Crystal & Space group & System & Functional & Heat of solution from its element [eV] \\
\hline
Cu & Fm-3m & dilute Sc solute & ML-DFT (r2SCAN) & 0.03 \\
cubic Ta & Im$\bar{3}$m, No. 229 & dilute Ga dopant & ML-DFT (r2SCAN) & -0.40 \\
Mo & Im-3m & dilute Si solute & ML-DFT (r2SCAN) & -0.54 \\
fcc Ni & - & dilute Sc dopant & ML-DFT (r2SCAN) & -0.78 \\